Values estimated by a neural network for known or invented materials (not calculations).

## InGaAs (25% In)/Al<sub>0.625</sub>Ga<sub>0.375</sub>As<sub>0.1875</sub>P<sub>0.8125</sub> on a (001) InP substrate
ML-HSE06 + spin-orbit coupling results
remark: this method failed a lab check
CBM of Al<sub>0.625</sub>Ga<sub>0.375</sub>As<sub>0.1875</sub>P<sub>0.8125</sub> relative to In<sub>0.25</sub>Ga<sub>0.75</sub>As: 0.4 eV

## SiGe (37.5% Ge)/Si<sub>0.875</sub>Ge<sub>0.09375</sub>Sn<sub>0.03125</sub> on a (001) Si substrate
ML-HSE06 + spin-orbit coupling results
remark: this method failed a lab check
CBM of Si<sub>0.875</sub>Ge<sub>0.09375</sub>Sn<sub>0.03125</sub> relative to Si<sub>0.625</sub>Ge<sub>0.375</sub>: -0.1 eV

## In0.375Ga0.625P/Al0.625Ga0.375As0.5625Sb0.4375 on Ge(110)
ML-HSE06 + spin-orbit coupling results
remark: this method failed a lab check
CBM of Al<sub>0.625</sub>Ga<sub>0.375</sub>As<sub>0.5625</sub>Sb<sub>0.4375</sub> relative to In<sub>0.375</sub>Ga<sub>0.625</sub>P: -0.1 eV

## In<sub>0.375</sub>Ga<sub>0.625</sub>As<sub>0.4375</sub>Sb<sub>0.5625</sub>/AlSb on a (001) GaSb substrate
ML-HSE06 + spin-orbit coupling results
remark: this method failed a lab check
CBM of AlSb relative to In<sub>0.375</sub>Ga<sub>0.625</sub>As<sub>0.4375</sub>Sb<sub>0.5625</sub>: 1.0 eV

## In<sub>0.6875</sub>Ga<sub>0.3125</sub>As<sub>0.375</sub>P<sub>0.625</sub>/In<sub>0.1875</sub>Ga<sub>0.8125</sub>As<sub>0.9375</sub>Sb<sub>0.0625</sub> on a (001) Al<sub>0.1875</sub>Ga<sub>0.8125</sub>As substrate
ML-HSE06 + spin-orbit coupling results
remark: this method failed a lab check
CBM of In<sub>0.1875</sub>Ga<sub>0.8125</sub>As<sub>0.9375</sub>Sb<sub>0.0625</sub> relative to In<sub>0.6875</sub>Ga<sub>0.3125</sub>As<sub>0.375</sub>P<sub>0.625</sub>: 0.0 eV

## CdMgS (18.75% Cd)/In<sub>0.25</sub>Al<sub>0.75</sub>As<sub>0.875</sub>Sb<sub>0.125</sub> on a (001) InP substrate
ML-HSE06 + spin-orbit coupling results
remark: this method failed a lab check
CBM of In<sub>0.25</sub>Al<sub>0.75</sub>As<sub>0.875</sub>Sb<sub>0.125</sub> relative to Cd<sub>0.1875</sub>Mg<sub>0.8125</sub>S: 0.1 eV

## InAs0.8125P0.1875/InAs on Al0.5Ga0.5Sb(001)
ML-HSE06 + spin-orbit coupling results
remark: this method failed a lab check
CBM of InAs relative to InAs<sub>0.8125</sub>P<sub>0.1875</sub>: -0.1 eV

## GaP/AlSb on InP(001)
ML-HSE06 + spin-orbit coupling results
remark: this method failed a lab check
CBM of AlSb relative to GaP: 0.5 eV

## Zn0.875Mg0.125S0.0625Te0.9375/ZnTe on GaSb(110)
ML-HSE06 + spin-orbit coupling results
remark: this method failed a lab check
CBM of ZnTe relative to Zn<sub>0.875</sub>Mg<sub>0.125</sub>S<sub>0.0625</sub>Te<sub>0.9375</sub>: 0.1 eV

## InGaAs (68.75% In)/In<sub>0.9375</sub>Al<sub>0.0625</sub>As<sub>0.8125</sub>P<sub>0.1875</sub> on a (001) GaSb substrate
ML-HSE06 + spin-orbit coupling results
remark: this method failed a lab check
CBM of In<sub>0.9375</sub>Al<sub>0.0625</sub>As<sub>0.8125</sub>P<sub>0.1875</sub> relative to In<sub>0.6875</sub>Ga<sub>0.3125</sub>As: 0.2 eV

## Al0.3125Ga0.6875As/Si on Si0.5Ge0.5(001)
ML-HSE06 + spin-orbit coupling results
remark: this method failed a lab check
CBM of Si relative to Al<sub>0.3125</sub>Ga<sub>0.6875</sub>As: -0.7 eV

## AlAsSb (43.75% Sb)/In<sub>0.6875</sub>Ga<sub>0.3125</sub>As<sub>0.8125</sub>Sb<sub>0.1875</sub> on a (001) InP substrate
ML-HSE06 + spin-orbit coupling results
remark: this method failed a lab check
CBM of In<sub>0.6875</sub>Ga<sub>0.3125</sub>As<sub>0.8125</sub>Sb<sub>0.1875</sub> relative to AlAs<sub>0.5625</sub>Sb<sub>0.4375</sub>: -0.9 eV

## CdMgS (25% Cd)/SiGe (75% Ge) on a (110) In<sub>0.3125</sub>Ga<sub>0.6875</sub>P substrate
ML-HSE06 + spin-orbit coupling results
remark: this method failed a lab check
CBM of Si<sub>0.25</sub>Ge<sub>0.75</sub> relative to Cd<sub>0.25</sub>Mg<sub>0.75</sub>S: -0.2 eV

## InGaAs (43.75% In)/InAlAs (62.5% In) on a (001) In<sub>0.375</sub>Al<sub>0.625</sub>As substrate
ML-HSE06 + spin-orbit coupling results
remark: this method failed a lab check
CBM of In<sub>0.625</sub>Al<sub>0.375</sub>As relative to In<sub>0.4375</sub>Ga<sub>0.5625</sub>As: 0.3 eV

## AlAsSb (93.75% Sb)/In<sub>0.0625</sub>Al<sub>0.8125</sub>Ga<sub>0.125</sub>As<sub>0.625</sub>Sb<sub>0.375</sub> on a (001) GaSb substrate
ML-HSE06 + spin-orbit coupling results
remark: this method failed a lab check
CBM of In<sub>0.0625</sub>Al<sub>0.8125</sub>Ga<sub>0.125</sub>As<sub>0.625</sub>Sb<sub>0.375</sub> relative to AlAs<sub>0.0625</sub>Sb<sub>0.9375</sub>: -0.3 eV

## GaAs/GaAs0.8125P0.1875 on Ge(110)
ML-HSE06 + spin-orbit coupling results
remark: this method failed a lab check
CBM of GaAs<sub>0.8125</sub>P<sub>0.1875</sub> relative to GaAs: 0.1 eV

## InAlP (75% In)/ZnSTe (31.25% Te) on a (001) Ge substrate
ML-HSE06 + spin-orbit coupling results
remark: this method failed a lab check
CBM of ZnS<sub>0.6875</sub>Te<sub>0.3125</sub> relative to In<sub>0.75</sub>Al<sub>0.25</sub>P: 0.0 eV

## GaAs/In<sub>0.6875</sub>Al<sub>0.25</sub>Ga<sub>0.0625</sub>As<sub>0.4375</sub>P<sub>0.5625</sub> on a (110) GaAs substrate
ML-HSE06 + spin-orbit coupling results
remark: this method failed a lab check
CBM of In<sub>0.6875</sub>Al<sub>0.25</sub>Ga<sub>0.0625</sub>As<sub>0.4375</sub>P<sub>0.5625</sub> relative to GaAs: 0.0 eV

## Cd<sub>0.0625</sub>Mg<sub>0.9375</sub>S<sub>0.75</sub>Te<sub>0.25</sub>/In<sub>0.3125</sub>Al<sub>0.375</sub>Ga<sub>0.3125</sub>As on a (001) InP substrate
ML-HSE06 + spin-orbit coupling results
remark: this method failed a lab check
CBM of In<sub>0.3125</sub>Al<sub>0.375</sub>Ga<sub>0.3125</sub>As relative to Cd<sub>0.0625</sub>Mg<sub>0.9375</sub>S<sub>0.75</sub>Te<sub>0.25</sub>: -0.6 eV

## In0.25Al0.1875Ga0.5625As/Al0.8125Ga0.1875As on InP(001)
ML-HSE06 + spin-orbit coupling results
remark: this method failed a lab check
CBM of Al<sub>0.8125</sub>Ga<sub>0.1875</sub>As relative to In<sub>0.25</sub>Al<sub>0.1875</sub>Ga<sub>0.5625</sub>As: 0.4 eV

## InAs/MgSeTe (12.5% Te) on a (001) GaSb substrate
ML-HSE06 + spin-orbit coupling results
remark: this method failed a lab check
CBM of MgSe<sub>0.875</sub>Te<sub>0.125</sub> relative to InAs: 1.4 eV

## In<sub>0.5625</sub>Al<sub>0.1875</sub>Ga<sub>0.25</sub>As/InAlAs (81.25% In) on a (001) InAs<sub>0.5625</sub>P<sub>0.4375</sub> substrate
ML-HSE06 + spin-orbit coupling results
remark: this method failed a lab check
CBM of In<sub>0.8125</sub>Al<sub>0.1875</sub>As relative to In<sub>0.5625</sub>Al<sub>0.1875</sub>Ga<sub>0.25</sub>As: 0.0 eV

## Ge/AlAsP (12.5% P) on a (001) InP substrate
ML-HSE06 + spin-orbit coupling results
remark: this method failed a lab check
CBM of AlAs<sub>0.875</sub>P<sub>0.125</sub> relative to Ge: 0.3 eV

## AlAsP (18.75% P)/AlGaAs (81.25% Al) on a (001) AlAs<sub>0.25</sub>P<sub>0.75</sub> substrate
ML-HSE06 + spin-orbit coupling results
remark: this method failed a lab check
CBM of Al<sub>0.8125</sub>Ga<sub>0.1875</sub>As relative to AlAs<sub>0.8125</sub>P<sub>0.1875</sub>: 0.1 eV

## Al0.1875Ga0.8125As/GaAs0.5625P0.4375 on GaAs(001)
ML-HSE06 + spin-orbit coupling results
remark: this method failed a lab check
CBM of GaAs<sub>0.5625</sub>P<sub>0.4375</sub> relative to Al<sub>0.1875</sub>Ga<sub>0.8125</sub>As: 0.1 eV

## GaSb/Al0.8125Ga0.1875Sb on InP(110)
ML-HSE06 + spin-orbit coupling results
remark: this method failed a lab check
CBM of Al<sub>0.8125</sub>Ga<sub>0.1875</sub>Sb relative to GaSb: 0.0 eV

## In0.375Al0.625As/In0.125Al0.875As on InAs(001)
ML-HSE06 + spin-orbit coupling results
remark: this method failed a lab check
CBM of In<sub>0.125</sub>Al<sub>0.875</sub>As relative to In<sub>0.375</sub>Al<sub>0.625</sub>As: 0.1 eV

## In<sub>0.1875</sub>Al<sub>0.8125</sub>As<sub>0.375</sub>Sb<sub>0.625</sub>/In<sub>0.4375</sub>Al<sub>0.5</sub>Ga<sub>0.0625</sub>As on a (001) In<sub>0.5</sub>Ga<sub>0.5</sub>As substrate
ML-HSE06 + spin-orbit coupling results
remark: this method failed a lab check
CBM of In<sub>0.4375</sub>Al<sub>0.5</sub>Ga<sub>0.0625</sub>As relative to In<sub>0.1875</sub>Al<sub>0.8125</sub>As<sub>0.375</sub>Sb<sub>0.625</sub>: -0.4 eV

## InGaAs (93.75% In)/In<sub>0.1875</sub>Al<sub>0.3125</sub>Ga<sub>0.5</sub>As<sub>0.125</sub>Sb<sub>0.875</sub> on a (001) AlAs<sub>0.1875</sub>Sb<sub>0.8125</sub> substrate
ML-HSE06 + spin-orbit coupling results
remark: this method failed a lab check
CBM of In<sub>0.1875</sub>Al<sub>0.3125</sub>Ga<sub>0.5</sub>As<sub>0.125</sub>Sb<sub>0.875</sub> relative to In<sub>0.9375</sub>Ga<sub>0.0625</sub>As: 1.1 eV

## InGaSb (18.75% In)/Al<sub>0.8125</sub>Ga<sub>0.1875</sub>As<sub>0.125</sub>Sb<sub>0.875</sub> on a (001) ZnTe substrate
ML-HSE06 + spin-orbit coupling results
remark: this method failed a lab check
CBM of Al<sub>0.8125</sub>Ga<sub>0.1875</sub>As<sub>0.125</sub>Sb<sub>0.875</sub> relative to In<sub>0.1875</sub>Ga<sub>0.8125</sub>Sb: 0.5 eV

## CdTe/ZnCdTe (37.5% Zn) on a (001) Zn<sub>0.125</sub>Cd<sub>0.875</sub>Te substrate
ML-HSE06 + spin-orbit coupling results
remark: this method failed a lab check
CBM of Zn<sub>0.375</sub>Cd<sub>0.625</sub>Te relative to CdTe: 0.1 eV

## GaAsSb (12.5% Sb)/AlGaP (50% Al) on a (001) Al<sub>0.625</sub>Ga<sub>0.375</sub>P substrate
ML-HSE06 + spin-orbit coupling results
remark: this method failed a lab check
CBM of Al<sub>0.5</sub>Ga<sub>0.5</sub>P relative to GaAs<sub>0.875</sub>Sb<sub>0.125</sub>: -0.1 eV